Estimates, from a fitted model

# ML-estimated energy gap [eV]
Cd$_{5}$In$_{2}$Se$_{8}$ is 1.67
Ga$_{1.86}$Sn$_{0.14}$O$_{3}$ is 4.88
Cs$_{3}$Er$_{2}$LuZn$_{2}$S$_{8}$ is 3.24
Hf$_{0.097}$Pt$_{0.873}$O$_{2}$ is 1.60
Rb2BaSe2 is 3.30
AgZn2BBr2O3 is 4.16
Cs$_{2}$NaInI$_{6}$ is 2.18
Mo0.07W0.93S0.62Se1.38 is 1.74
GaSb$_{0.86}$As$_{0.14}$ is 0.64
AgHf2(AsO4)3 is 4.44
Lu$_{2}$ZnSe$_{4}$ is 1.86
Ca$_{0.25}$Sr$_{0.75}$TiGeO$_{5}$ is 3.51
B$_{3}$AgO$_{5}$ is 4.08
TiS$_{2.9}$Te$_{0.1}$ is 0.91
Cs$_{2}$SnBr$_{3.33}$Cl$_{2.67}$ is 3.51
BaSn0.04Zr0.96S3 is 1.71
CsGaSn$_{2}$O$_{6}$ is 3.65
KBi$_{3}$Te$_{5}$ is 0.20
Yb(AsS$_{2}$)$_{2}$ is 1.53
Sn$_{0.11}$Ge$_{0.89}$Se is 1.07
Ba2Ga2Se5 is 2.42
ZnCu$_{2}$SiTe$_{3.96}$Se$_{0.04}$ is 1.41
Cs$_{0.71}$Rb$_{0.29}$SnI$_{3}$ is 1.36
P4/nmm BaCu$_{0.2}$Cr$_{0.8}$TeF is 1.17